A fitted model's guesses for known or invented materials (not calculations).

[ML-DFT (r2SCAN)] trigonal Y5NiCS6 in P3221, No. 154: bulk modulus B = 80 GPa
[ML-r²SCAN+rVV10] C13H11N3O in P-1: effective mass of a hole (m*_h) = 7.8 m0
[ML-r²SCAN, quasi-harmonic to first order] tetragonal Sr3Ni2Os4 intermetallic in I41/amd, No. 141: direction-averaged linear expansion coefficient α_L(300 K) computed with the r2SCAN functional = 8.9 ppm/K
[ML-DFT (r2SCAN)] monoclinic ordered Na0.5Li0.5CaLuSiO4Br2 in P21, No. 4: enthalpy of formation = -2.96 eV per atom